Estimates, from a fitted model

Columns: ML-estimated θ_D [K]; ML-estimated volume per atom [Å³]; ML-estimated melting point [K]; ML-estimated bulk modulus [GPa]; ML-estimated enthalpy of formation from the elements [eV per atom]
Nb3Ir7 (I-43m) 373 15.1 2484 316 -0.54
ZrAl8Pd4 424 15.5 1570 138 -0.73
CdGaSb2 215 30 781 51 -0.12
Cs2PdO2 204 22 1106 49.6 -1.20
Sr2Cr3(FeO)2 337 15.8 1638 87 -1.09
SrRh4Ni2 335 15.7 1580 150 -0.11
SrAl0.92Ga0.08Ge 259 25 1336 49.7 -0.55
ScAl2Pd5 (I4/mmm) 333 14.9 1666 156 -0.93